Estimates, from a fitted model

ML-estimated heat conductivity [W/(m K)]
Ba0.87Sr0.13F2 (Fm-3m), 3.4
LiLu(WO4)2, 3.1
PrAlS3, 1.4
MgSiN2Yb0.014Tb0.006O0.03, 18
ZnCr2Si6, 11
KPrTi2O6, 2.5
Li4Tl6As2W3O19, 0.9
RbBeP, 6.9
La2Si3O9, 2.5
Cs3Bi1.95Sb0.05Br9, 0.23
BaSrBiSe3F, 0.67
OsCl3, 2.8
Nb2O3, 6.0
AgAs2, 4.0
BiOBr0.39I0.61, 0.9
Gd3AlO6 (Cmc21, no. 36), 3.0